README: all listed values are machine-learned estimates of what the stated method would give and should not be cited as calculations or measurements. Some random noise has been added.

The short answer is that the ML-estimated DFT (r2SCAN) segregation energy for Be at a site normally held by Si at the interface of Si(001) with an overlayer of HfMo2 (relaxed from COD 1522747) (remark: an idealized interface) is about -2.27 eV.
We report the ML-estimated DFT (r2SCAN) best-site segregation energy (interface minus semiconductor interior) for the Y3Au2/SiGe(001) heterointerface hosting a single Pt interstitial (remark: an idealized interface) as -2.3 eV.
Method: ML-estimated DFT (r2SCAN); property: dopant segregation energy (best interface site relative to the semiconductor interior, negative if the interface is preferred); structure: interstitial Hf at the interface of Si(001) with an overlayer of Ta0.6Si0.4O2.3 (remark: an idealized interface; a learned potential made the glass); value: -1.7 eV.
The segregation energy (best interface site versus semiconductor bulk, negative values favour pile-up) obtained with ML-estimated DFT (r2SCAN) for interstitial Cl at the buried interface of Y5Ge3-covered Si(001) (remark: an idealized interface) is -4.04 eV.
The ML-estimated DFT (r2SCAN) data give the segregation energy (negative when the best interface site is more stable than a site inside the semiconductor) for the Y0.8Al0.2O1.5/Si(001) heterointerface hosting one Mn atom in an interstitial position (remark: an idealized interface; a learned potential made the glass) as about -0.1 eV.
For one S atom in place of a host Si atom at the Si(001) face beneath a layer of AuAl2 (remark: an idealized interface), the segregation energy per dopant atom at the ML-estimated DFT (r2SCAN) level of theory is about -2.8 eV.
The ML-estimated DFT (r2SCAN) dopant segregation energy (positive if the dopant prefers the semiconductor interior to every interface site) for the Ti0.8Si0.2O2/SiGe(001) heterointerface hosting the Ni interstitial (remark: an idealized interface; a learned potential made the glass) is 0.05 eV.
System: an interstitial Ti atom at the interface between SiO2 and Si(001) (remark: an idealized interface; a learned potential made the glass); functional: ML-estimated DFT (r2SCAN); segregation energy (minimum dopant energy over interface sites minus its energy within the semiconductor): about -0.11 eV.
Our ML-estimated DFT (r2SCAN) estimate of the segregation energy (final minus initial energy as the dopant leaves the semiconductor interior for the best interface site) for one W atom in an interstitial position at the interface of Si(001) with an overlayer of Hf2La2O7 (remark: an idealized interface; a learned potential made the glass) is about 0.4 eV.
Note that the ML-estimated DFT (r2SCAN) best-site segregation energy for a substitutional As atom at the junction of YGe and Si(110) (remark: an idealized interface) is -1.1 eV.
